La₃CTe₂ (Fddd, orthorhombic), (103) facet; ML-r2SCAN meta-GGA; surface energy: 0.48 J/m2
amorphous N37Si58H5 at 2.984 g/cm³; ML-r2SCAN+rVV10 (remark: a learned potential made the glass); Young's modulus: 210 GPa